The following values are all machine-learning estimates of the named functional's results, rather than calculations or measurements. Some random noise has been added.

Here the solute segregation energy (energy with the dopant at its preferred interface site less that with it in the semiconductor) for S on a host lattice site at the interface of PdGa on Si(110) (remark: an idealized interface) is given by ML-predicted r²SCAN as -2.2 eV.
The ML-predicted r²SCAN result for the interface segregation energy of an extra Zn atom between lattice sites at the plane of contact between a-Al0.6Ti0.4O1.7 and Si(001) (remark: an idealized interface; a learned potential made the glass) is about -1.19 eV.
Here the stepwise interstitial binding energy for interstitial Ni held at a vacancy whose nearest neighbours include two Bi in Ge (remark: all defects neutral) is given by ML-predicted HSE as about 1.78 eV.
Going by ML-predicted HSE, the binding energy Eb (neutral pair from neutral constituents, positive means attraction) for a pair made of an iron interstitial defect and substitutional lithium in diamond-cubic germanium (Fd-3m) should be about 1.85 eV.
The ML-predicted r²SCAN functional places the interfacial work of separation (both surfaces relaxed, impurity retained by the one that binds it more strongly) for Sn(100) bonded to LaGaO3(120) (orthorhombic perovskite structure) with F at an areal density of 13.5 nm^-2 in between (remark: not checked against measurements) at 0.78 J m⁻².
The bulk-to-interface segregation energy for the As_Si substitutional defect at the plane of contact between Mg and Si(001) (remark: an idealized interface), according to ML-predicted r²SCAN, is about -0.1 eV.
Property: impurity-modified work of separation; system: a film of Nb(110) on CaF2(111) (fluorite structure) with 3.1e14 atoms/cm² of O at the interface (remark: this method failed a lab check: a work of adhesion's change between two substrates); ML-predicted r²SCAN+rVV10 value: about 0.83 J m⁻².
As for an interface holding Mn impurities at 9.9e14 cm⁻² between TiN(001) and TiO2(100) (rutile structure) (remark: this method failed a lab check: a work of adhesion's change between two substrates), the relaxed separation energy per unit area with ML-predicted r²SCAN+rVV10 comes out at 2.1 J m⁻².
We report the ML-predicted r²SCAN segregation energy (energy change on moving the dopant from inside the semiconductor to its most stable interface site) for a single P atom replacing Si at the interface of Si(001) with an overlayer of ScCu (remark: an idealized interface) as -0.7 eV.
The ML-predicted r²SCAN prediction for the relaxed separation energy per unit area of Pd(111) in contact with ZrO2(-111) (baddeleyite structure) across an interface containing 1/3 ML of F (remark: not checked against measurements) is 1.1 J m⁻².
If you need the segregation energy per atom (most stable interface position minus a position inside the semiconductor) for Sb on Si(110) with interstitial Nb at the interface (remark: an idealized interface), ML-predicted r²SCAN gives about -0.1 eV.
Density functional theory with ML-predicted HSE puts the binding energy (positive if they attract) (between neutral defects) for a complex of vanadium replacing Ge and an interstitial S atom in zinc-blende SiGe (atomically ordered alloy) at 2.3 eV.
The ML-predicted r²SCAN relaxed interfacial work of separation for Ni(001) on Ta-terminated TaN(0001) (ε-TaN structure) with Ti at 0.67 monolayer coverage where the two meet (remark: not checked against measurements) is about 4.7 J m⁻².
ML-predicted r²SCAN+rVV10 puts the relaxed work of separation for the NiAl(110)/VSi-terminated V3Si(001) (A15 structure) junction incorporating Si at a coverage of 0.67 ML (remark: this method has passed no lab check, and failed one on pairs that react) at about 2.87 J m⁻².
In this work, the binding energy (positive if they attract) (between neutral defects) for the silver–gold complex (Ag(i)–Au(Si)) in Si at the ML-predicted HSE level is 1.5 eV.
For the Cr/SiGe(001) interface with Au at an interstitial site (remark: an idealized interface), we find the ML-predicted r²SCAN interface segregation energy (referenced to the dopant inside the semiconductor, negative if the best interface site attracts it) to be -2.3 eV.
Applied to one Zn atom in an interstitial position where Re meets Si(110) (remark: an idealized interface), ML-predicted r²SCAN gives the segregation energy (negative when the best interface site is more stable than a site inside the semiconductor) as -2.0 eV.
